Estimates, from a fitted model

# ML-estimated Debye characteristic temperature [K]
Pd₂SiTe₂: 180
CPt: 320
Li₆W₆C (Fd3̄m, #227): 340
V₀.₀₅TaS₀.₅₆O₁.₄₄: 340
Ba₀.₈₅Ir₄As₁₁.₅₉Te₀.₄₁: 300
PbNi₃: 280
H₁.₉S₀.₁: 170
LuCo₃Ru₄O₁₂: 470
Al0.95Sn0.05: 410
Sr₄BiSbTe: 190
Dy₂₆Ga₈Al₉: 240
CuAs: 260
Tm2Pt2In: 210
RbTiB3: 540
Ge₀.₃Ga₀.₇ (R3̄m, #166): 290
AgGe₃Bi₁₂AsSe₂₃: 170
PrPd₂As₂: 260
ordered Mg₀.₄Zn₀.₆Se: 260
Te₄Pt₂O: 190
CeAl₂Ir₃: 320
Ga20SiMo4: 280
KHo(TiO₃)₂: 550
Cr₀.₆Fe₂.₄Sc₂Si: 460
TeOSi: 200